Neural-network predictions (not first-principles results)

ML-r2SCAN+rVV10 predicts that CaAt₂ (calcium astatide) (space group P3̄m1, no. 164) has a bulk modulus of 14.2 GPa.
ML-r2SCAN+rVV10 with HSE06 band edges predicts that a V(110) coating on Ga₂O₃(011̄2) (corundum structure) has an electron barrier of 0.46 eV.